Au6Cu2Si in P2_1/m, monoclinic; ML-DFT (r2SCAN); interband ε2 (0.5 eV): 119
In3PdMg3Ge2 in P-62m, hexagonal; ML-DFT (r2SCAN); interband ε2 (0.5 eV): 17
Mo7Cu7La3Ac in P-1, triclinic; ML-DFT (r2SCAN); interband ε2 (0.5 eV): 77
K3Li2Mo6Au4 in C2/m; ML-DFT (r2SCAN); interband ε2 (0.5 eV): 21
AlZnLa in Pnma, orthorhombic; ML-DFT (r2SCAN); interband ε2 (0.5 eV): 49
Ti4ZnC2Ga in P-6m2, hexagonal; ML-DFT (r2SCAN); interband ε2 (0.5 eV): 46
Al3MnCu2 in P6_3/mmc, hexagonal; ML-DFT (r2SCAN); interband ε2 (0.5 eV): 70
W2Ru6Ir3Bi6O24 in Amm2, orthorhombic; ML-DFT (r2SCAN); interband ε2 (0.5 eV): 9